Estimates, from a fitted model

For each compound: ML-estimated shear modulus [gigapascals]; ML-estimated Debye temperature [K]
lanthanum monoxide, 66 357
DyFeSn, 42.9 268
magnesium zirconate, 93 624
Si2B2O7, 61 703
silver indium molybdate, 28.3 299
SrIn4Au, 23.1 189
NdIn0.3Ga0.7O3, 74 456
Al1.9Bi0.02Ca0.081Fe2.905Mg0.069O12Si3, 95 711